{"compound": "Mg1 Nd2 Sn2", "space_group": "P4/mbm, #127", "method": "ML-r²SCAN", "resistivity at 300 K [μΩ cm]": 47}
{"compound": "Ag1 Pd1 Zn2(010) surface", "space_group": "Cmcm, #63", "method": "ML-r²SCAN", "work function [eV]": 4.4}
{"compound": "SmMoRuSi2", "space_group": "I-4m2", "method": "ML-r²SCAN", "bulk modulus [GPa]": 151}
{"compound": "Ba1 Rh4 Y1(100) surface", "space_group": "C222, #21", "method": "ML-r²SCAN", "work function [eV]": 3.1}
{"compound": "Co₇₇Si₂₃ glass", "method": "ML-r²SCAN", "remark": "a learned potential made the glass", "formation energy [eV/atom]": -0.1}
{"compound": "Mg3NiO4", "space_group": "Cmmm", "system": "at 300 K", "method": "ML-r²SCAN", "isotopically pure lattice thermal conductivity [W/(m K)]": 32}
{"compound": "amorphous In74Al13Ga10Zn3 oxide", "method": "ML-r2SCAN+rVV10", "remark": "a learned potential made the glass", "density [g/cm³]": 6.3}
{"compound": "P-4m2 InGaSb2(100) [zincblende (110)] on I4/mcm RbN3(001)", "method": "ML-r2SCAN+rVV10 with HSE06 band edges", "valence offset (film less substrate) [eV]": 2.6}
{"compound": "AlN₀.₆O₀.₆ gate dielectric on InP", "method": "ML-r2SCAN with hybrid band edges", "remark": "a learned potential made the glass; this method failed a lab check", "electron barrier [eV]": 2.1}
{"compound": "Mn3 Si4 Zr6(0001) surface", "space_group": "P6̄m2, #187", "method": "ML-r²SCAN", "work function [eV]": 3.4}
{"compound": "Cs2CoAg5Se2O11", "space_group": "R-3m", "method": "ML-r2SCAN+U+rVV10", "formation energy [eV per atom]": -0.8}
{"compound": "hexagonal V₂AlC(0001) on chalcopyrite AgAlTe₂(110)", "method": "ML-r2SCAN+rVV10 with HSE06 band edges", "remark": "this method failed a lab check", "electron barrier [eV]": 0.7}
{"compound": "CaMg2N2", "space_group": "P-3m1", "system": "interstitial Mg", "method": "ML-DD-RSH-CAM", "remark": "further charges may be stable", "transition level above valence band (+1/0) [eV]": 3.7}
{"compound": "ScLuO₃/PbTiO₃ interface grown on SrTiO₃(001)", "method": "an ML model of a dielectric-dependent hybrid+SOC", "remark": "this method failed a lab check", "electron barrier from the first layer into the second [eV]": -3.3}
{"compound": "AgGaPb2", "space_group": "R3m", "method": "ML-r²SCAN", "plasma frequency [eV]": 7.0}
{"compound": "Ge4 Se9", "space_group": "Pca2₁, #29", "system": "nitrogen substitutional on selenium, at the defect's most favorable μ limit", "method": "ML-r2SCAN+rVV10 with HSE06 band edges", "remark": "further charges may be stable", "formation energy with Fermi level in mid gap [eV]": 2.7}
{"compound": "La3Pd", "space_group": "Pnma", "method": "ML-r²SCAN", "plasma frequency [eV]": 1.9}
{"compound": "GaP0.375Sb0.625/ZnSe on GaP(001)", "method": "ML-HSE06+SOC", "remark": "this method failed a lab check", "hole barrier from the first layer into the second [eV]": 1.6}
{"compound": "cubic BaO(100)/cubic Y₃Al₅O₁₂(100) interface", "method": "ML-r2SCAN+rVV10 with HSE06 band edges", "valence offset (film less substrate) [eV]": 1.8}
{"compound": "α-Co₂Si(100) on orthorhombic K₂Se₃(100)", "method": "ML-r2SCAN+rVV10 with HSE06 band edges", "remark": "this method failed a lab check", "electron barrier [eV]": 0.8}
{"compound": "Zn(AsF6)F", "space_group": "Imma", "system": "O on F's site", "method": "ML-DD-RSH-CAM", "remark": "further charges may be stable", "transition level above valence band (+1/0) [eV]": 3.7}
{"compound": "B2 Co2 Er2 Ge1 O10(100) surface", "space_group": "P2₁/c, #14", "method": "ML-r²SCAN", "remark": "4f levels left out", "ionization potential [eV]": 5.0}
{"compound": "film of CrB on InP(110)", "method": "ML-r²SCAN", "interface energy [J/m²]": 1.9}
{"compound": "Al₀.₆Ti₀.₄O₁.₇ gate dielectric on InSb", "method": "ML-r2SCAN with hybrid band edges", "remark": "a learned potential made the glass; this method failed a lab check", "electron barrier [eV]": 2.4}